Output of a DFT surrogate for known or invented materials (not calculations):

Compound; Space group; Theory; Result
Cu6HfO8; Fm-3m; ML-r²SCAN+U and HSE06; electronic part of the relative permittivity (εel) 4.81
Ba3SrMg4F16; Cm; ML-DFT-HSE06; electronic part of the relative permittivity (εel) 2.15
cadmium thallium selenide CdTl2Se4; I-42m; ML-DFT-r2SCAN; electronic part of the relative permittivity (εel) 9.3
HgBa2AsP; Cmc2_1; ML-DFT-r2SCAN; r2SCAN electronic dielectric constant 10.8
Sc2SiRh4O11; P1; ML-DFT-r2SCAN; r2SCAN electronic dielectric constant 7.23
Ru2AlK2C8N9; R3; ML-DFT-r2SCAN; r2SCAN electronic dielectric constant 3.25
La4C3Se2N6F4; R3m; ML-DFT-r2SCAN; r2SCAN electronic dielectric constant 4.26
SrY2ThTe6; C2/m; ML-DFT-r2SCAN; r2SCAN electronic dielectric constant 6.78
SiBr2; Pnma; ML-DFT-r2SCAN; r2SCAN electronic dielectric constant 3.81
nickel scandium sulfide NiSc2S4; Imma; ML-r²SCAN and HSE06; electronic part of the relative permittivity (εel) 7.20
Ti2GeO6; Pnnm; ML-r²SCAN+U and HSE06; electronic part of the relative permittivity (εel) 5.27
Ba4Y3F17; C222; ML-DFT-r2SCAN; r2SCAN electronic dielectric constant 2.36
CuCeSeF; P4/nmm; ML-DFT-HSE06; electronic part of the relative permittivity (εel) 6.15
TlHgAuS4; Ama2; ML-DFT-HSE06; electronic part of the relative permittivity (εel) 7.67
calcium vanadium indium oxide Ca6V5InO20; P-1; ML-r²SCAN0; electronic part of the relative permittivity (εel) 3.29
Zn2SeTe; P-4m2; ML-DFT-HSE06; electronic part of the relative permittivity (εel) 6.79
cobalt aluminum oxide CoAlO3; C2/m; ML-DFT-r2SCAN; electronic part of the relative permittivity (εel) 5.11
calcium iridium ruthenium oxide Ca4IrRuO8; Pbam; ML-DFT-HSE06; electronic part of the relative permittivity (εel) 4.79
CaBaCs4P4O12; R-3m; ML-DFT-HSE06; electronic part of the relative permittivity (εel) 2.73
InBa3Ge2AsO11; C2/c; ML-r²SCAN and HSE06; electronic part of the relative permittivity (εel) 3.31
sodium gallium aluminum sulfide Na2GaAlS4; I-42m; ML-DFT-r2SCAN; r2SCAN electronic dielectric constant 4.34
ordered Mg0.5Cd0.5Se; I-42d; ML-r²SCAN and r²SCAN+rVV10; electronic part of the relative permittivity (εel) 5.15
strontium copper tin oxide Sr8CuSn7O24; P-1; ML-DFT-r2SCAN; electronic part of the relative permittivity (εel) 5.19
Si2AsP4; R3m; ML-r²SCAN and r²SCAN+rVV10; electronic part of the relative permittivity (εel) 10.0
tin scandium fluoride Sn7Sc2F20; Imm2; ML-DFT-r2SCAN; electronic part of the relative permittivity (εel) 3.08
NiCa2O2I2; C2/m; ML-HSEsol; electronic part of the relative permittivity (εel) 4.13
Sr3TlAu3Se11; P-3m1; ML-r²SCAN and r²SCAN+rVV10; electronic part of the relative permittivity (εel) 8.8
barium aluminum oxide Ba5Al6O14; Cmc2_1; ML-DFT-r2SCAN; electronic part of the relative permittivity (εel) 3.04
CsScAl3InO8; P21/m; ML-DFT-r2SCAN; electronic part of the relative permittivity (εel) 3.11
Ga3ScGd4B8O24; R-3; ML-r²SCAN+U and HSE06; electronic part of the relative permittivity (εel) 3.31
K4FeTe3; Cmc21; ML-DFT-r2SCAN; r2SCAN electronic dielectric constant 4.40
Ca2SrO2(O2); R-3; ML-DFT-r2SCAN; electronic part of the relative permittivity (εel) 3.23